Estimated by a model fitted to DFT

- tetragonal STO, molybdenum interstitial migration, 2+ charge state: surrogate HSE06 hybrid DFT migration barrier 1.83 eV
- zircon-type ZrSiO4, platinum interstitial migration, 2+ charge state: ML-estimated r2SCAN meta-GGA migration barrier 1.06 eV
- rutile titania, migration of the As(Ti)–V(Ti) pair, 3- charge state: surrogate r2SCAN meta-GGA migration barrier 1.86 eV
- SiC (space group F-43m), O migration by the vacancy mechanism, 3C, on C's site, paired with a vacancy of C, charge +1: ML-predicted r2SCAN meta-GGA migration barrier 4.48 eV
- wurtzite aluminum nitride, manganese interstitial migration, neutral charge state: ML-HSE06 hybrid DFT migration barrier 1.29 eV
- wurtzite gallium(III) nitride, molybdenum interstitial migration, 4+ charge state: ML-estimated HSE06 hybrid DFT migration barrier 1.79 eV
- fluorite-type calcium fluoride, palladium interstitial migration, neutral charge state: estimated r2SCAN meta-GGA migration barrier 0.72 eV
- zinc-blende ZnSe, chromium interstitial migration, 3+ charge state: ML-predicted r2SCAN meta-GGA migration barrier 1.17 eV